Machine-learning estimates, not calculations

Within ML-HSE06, a pair made of a vacant P site and a Li interstitial in zinc-blende gallium phosphide is found to have an association energy for EF = Ev + Eg/2 (energy released on pairing) of 0.82 eV.

Within ML-predicted HSE06, a pair made of a vacant O site and a Co interstitial in monoclinic gallium oxide is found to have an association energy for neutral defects (energy released on pairing) of 0.36 eV.

Zr on Hf's site next to interstitial Ni in monoclinic HfO2 in P21/c was studied in ML-HSE06 (remark: shallow levels aren't counted), where its ε(+/0) − Ev equals 3.26 eV.

Within ML-r2SCAN, diffusion of interstitial Fe in germanium dioxide in P42/mnm (rutile, q = +3) is found to have a migration barrier of 0.77 eV.

A pair made of Li substituting for Al and Si substituting for Al in theta-alumina in C2/m was studied in estimated HSE06, where its association energy for (Li_{Al}–Si_{Al})⁻ formed from Li_{Al}²⁻ + Si_{Al}⁺ (energy released on pairing) equals 1.19 eV.

Within estimated HSE06, a pair made of Cd substituting for Al and S substituting for N in w-aluminum nitride (remark: shallow levels aren't counted) is found to have an ε(+/0) − Ev of 0.4 eV.

Within ML-predicted HSE06, Va_{Be}-mediated Sr_{Be} diffusion in beryllium oxide in P63mc (wurtzite, q = -2) is found to have a migration barrier of 2.37 eV.

A pair made of a H interstitial and a Na interstitial in 4H-silicon carbide in P63mc was studied in ML-estimated HSE06 (remark: shallow levels aren't counted), where its Ec − ε(2+/0) equals 1.86 eV.

A pair made of Si substituting for Ga and a Ni interstitial in alpha-gallium nitride was studied in surrogate HSE06 (remark: shallow levels aren't counted), where its ε(2+/+) − Ev equals 1.23 eV.

A pair made of Lu substituting for W and Mg substituting for W in 2H-tungsten disulfide in P63/mmc was studied in estimated HSE06, where its association energy for (Lu_{W}–Mg_{W})²⁻ formed from Lu_{W}⁻ + Mg_{W}⁻ (energy released on pairing) equals 0.07 eV.

A pair made of Bi at a substitutional site and a Li interstitial in diamond cubic silicon in Fd-3m was studied in ML-HSE06, where its association energy for (Bi_{Si}–Li_{i})²⁺ formed from Bi_{Si}⁺ + Li_{i}⁺ (energy released on pairing) equals -0.36 eV.

A pair made of F substituting for As and O substituting for As in zinc-blende gallium arsenide in F-43m was studied in ML-estimated HSE06, where its association energy for neutral defects (energy released on pairing) equals 0.98 eV.

Within ML-HSE06, a pair made of In substituting for Zr and Mg substituting for Zr in monoclinic zirconia (remark: shallow levels aren't counted) is found to have an ε(2+/+) − Ev of 0.27 eV.

A pair made of S at a substitutional site and an O interstitial in cubic diamond (carbon) was studied in ML-predicted HSE06 (remark: shallow levels aren't counted), where its ε(2+/0) − Ev equals 1.06 eV.

Within estimated r2SCAN, Va_{Cd}-mediated Nb_{Cd} diffusion in cadmium telluride in F-43m (zinc-blende, q = -1) is found to have a migration barrier of 1.52 eV.

Within ML-predicted HSE06, a pair made of a Cl interstitial and a H interstitial in zinc-blende indium phosphide in F-43m is found to have an association energy for neutral defects (energy released on pairing) of 1.51 eV.

Within ML-HSE06, a pair made of As substituting for O and a vacant O site in α-quartz silica (remark: shallow levels aren't counted) is found to have an ε(3+/2+) − Ev of 0.44 eV.

Si on S's site next to Zn on Mo's site in 2H-MoS2 in P63/mmc was studied in estimated HSE06 (remark: shallow levels aren't counted), where its ε(−/2−) − Ev equals 1.08 eV.

A pair made of Y substituting for Ca and a vacant F site in calcium fluoride in Fm-3m was studied in ML-predicted HSE06, where its association energy for neutral defects (energy released on pairing) equals 1.71 eV.

A pair made of Si substituting for La and Ti substituting for La in hexagonal lanthanum oxide was studied in estimated HSE06 (remark: shallow levels aren't counted), where its Ec − ε(+/0) equals 1.04 eV.

Within ML-HSE06, a pair made of B substituting for Zn and Mg substituting for Zn in IGZO in P2/m (ordered mixed crystal) is found to have an association energy for n-type limit, EF = Ec (energy released on pairing) of 0.08 eV.

Fe migration by the interstitial mechanism in SnO2 in P42/mnm (rutile, charge +3) was studied in surrogate r2SCAN, where its migration barrier equals 0.61 eV.

Within ML-HSE06, a pair made of Nb substituting for Sr and a N interstitial in tetragonal strontium titanate is found to have an association energy for (Nb_{Sr}–N_{i})⁰ formed from Nb_{Sr}⁺ + N_{i}⁻ (energy released on pairing) of 0.74 eV.

Diffusion of interstitial Mn in lanthanum aluminate in R-3c (rhombohedral, q = +2) was studied in ML-estimated HSE06, where its migration barrier equals 1.67 eV.

Pd migration by the interstitial mechanism in TiO2 in P42/mnm (rutile, charge 0) was studied in ML-estimated r2SCAN, where its migration barrier equals 0.64 eV.

Within estimated HSE06, a pair made of Nb substituting for Sc and Zn substituting for Sc in cubic scandium oxide in Ia-3 is found to have an association energy for neutral defects (energy released on pairing) of 3.71 eV.

Within ML-predicted HSE06, a pair made of Al substituting for Si and Zn substituting for Si in zircon-type ZrSiO4 (remark: shallow levels aren't counted) is found to have an ε(+/0) − Ev of 0.4 eV.

Within estimated HSE06, a pair made of Ti substituting for In and a vanadium interstitial in cubic indium oxide is found to have an association energy for neutral defects (energy released on pairing) of -0.11 eV.

Within surrogate r2SCAN, Va_{Zn}-mediated Sb_{Zn} diffusion in zinc selenide in F-43m (zinc-blende, q = -1) is found to have a migration barrier of 1.56 eV.

Ti on Y's site next to a vacancy of Y in cubic Y2O3 in Ia-3 was studied in ML-HSE06, where its association energy for neutral defects (energy released on pairing) equals 2.82 eV.

Within surrogate HSE06, a pair made of a Be interstitial and a Na interstitial in diamond-cubic germanium in Fd-3m is found to have an association energy for p-type limit, EF = Ev (energy released on pairing) of -0.31 eV.

A pair made of C substituting for O and Li substituting for Ce in ceria (CeO2) in Fm-3m was studied in estimated HSE06, where its association energy for (C_{O}–Li_{Ce})⁺ formed from C_{O}⁴⁺ + Li_{Ce}³⁻ (energy released on pairing) equals 3.7 eV.